At the ML-RPBE level, the (331) facet of Cr₄PdRh (space group F4̄3m) shows a DFT-RPBE COOH adsorption energy of -1.42 eV.
At the ML-RPBE level, the (101̄0) facet of Ga₁₃Rh₄Ti₂Zn₁₂ (space group P6̄m2) shows an energy of hydrogen adsorption with the revised Perdew–Burke–Ernzerhof (RPBE) functional of -0.25 eV.
According to ML-RPBE, the (0001) surface of FeSi2Ni6B5 (space group P-3c1) has a DFT-RPBE CO adsorption energy of -0.86 eV.
According to ML-RPBE, the (100) facet of FeIr₂Sb₂Zn₅ (space group P4/m) has an energy of hydrogen adsorption with the revised Perdew–Burke–Ernzerhof (RPBE) functional of -0.28 eV.
At the ML-BEEF-vdW, on RPBE's structures level, the (112̄1) facet of As₂GeHf₃Mn₃ (space group P6̄2m) shows an adsorption energy ΔE_O calculated with the BEEF-vdW functional of -2.52 eV.
According to an ML model of the study of adsorption in HSE06 (starting from r2SCAN's structures), the (001) surface of Tl6V2O7 (space group P-1) has a HSE06 adsorption energy of H of 0.35 eV.
At the ML model of the study of adsorption in HSE06+D4 (starting from r2SCAN's structures) level, the (100) facet of IrNbRhRu (space group Pmmm) shows a ΔE_ads of H (HSE06-D4) of -1.08 eV.
According to ML-RPBE, the (111) surface of Nb2Co2Al (space group P4/mbm) has an energy of oxygen adsorption with the revised Perdew–Burke–Ernzerhof (RPBE) functional of -1.82 eV.
At the ML-r²SCAN level, the (201) surface of La2Zn2Al (space group P4/mbm) shows a S adsorption energy (r2SCAN) of -3.07 eV.
According to ML-RPBE, the (101̄7) facet of K₂Pd₂Pt (space group R3̄m) has an energy of hydrogen adsorption with the revised Perdew–Burke–Ernzerhof (RPBE) functional of -0.36 eV.
At the ML model of the study of adsorption in HSE06 (starting from r2SCAN's structures) level, the (0001) facet of C₂Ge₂N₃P₃Si₂Zn₃ (space group P3̄m1) shows a HSE06 adsorption energy of Cl of 0.08 eV.
At the ML-r²SCAN level, the (113) facet of AgPt₂Ti (space group P4/mmm) shows a DFT-r2SCAN H₂O adsorption energy of -0.87 eV.
At the ML-r²SCAN level, the (013) surface of Sr3Ag8 (space group Immm) shows a F adsorption energy (r2SCAN) of -2.43 eV.
According to ML-r²SCAN, the (010) facet of Cu₅Pd (space group Cmmm) has a S adsorption energy (r2SCAN) of -1.61 eV.
At the ML-RPBE level, the (001) facet of Ru₂Y₂Zn (space group Immm) shows an energy of hydrogen adsorption with the revised Perdew–Burke–Ernzerhof (RPBE) functional of -0.46 eV.
At the ML-RPBE level, the (010) facet of Li₂O₈PdTi₂Zn (space group P2₁2₁2₁) shows an energy of oxygen adsorption with the revised Perdew–Burke–Ernzerhof (RPBE) functional of 2.84 eV.
At the ML-RPBE level, the (110) surface of Ti4GeSb2 (space group I4/mcm) shows an energy of nitrogen adsorption with the revised Perdew–Burke–Ernzerhof (RPBE) functional of -2.13 eV.
At the ML-r²SCAN level, the (111) facet of Al₁₄Rh₃ (space group Fddd) shows an O adsorption energy (r2SCAN) of -2.33 eV.
At the ML model of the study of adsorption in HSE06+D4 (starting from r2SCAN+rVV10's structures) level, the (120) facet of C₇H₉Br₄NTi (space group Aea2) shows a ΔE_ads of S (HSE06-D4) of 0.50 eV.
At the ML-RPBE level, the (001) facet of Ga₇K₂Nb₃O₂ (space group Pmma) shows a DFT-RPBE OH adsorption energy of -0.47 eV.
At the ML-r²SCAN level, the (201) facet of AgIn₅La₆ (space group Cmmm) shows a H adsorption energy (r2SCAN) of -0.84 eV.
According to ML-RPBE, the (010) facet of SiZr (space group Cmcm) has an energy of nitrogen adsorption with the revised Perdew–Burke–Ernzerhof (RPBE) functional of -0.96 eV.
At the ML model of the study of adsorption in HSE06 (starting from r2SCAN's structures) level, the (001) facet of AuMoZr₆ (space group I4/mmm) shows an adsorption energy E_ads of NH₃ calculated with the HSE06 hybrid functional of -1.11 eV.
At the ML-RPBE level, the (103) facet of MoPt₂ (space group Immm) shows an energy of hydrogen adsorption with the revised Perdew–Burke–Ernzerhof (RPBE) functional of -0.40 eV.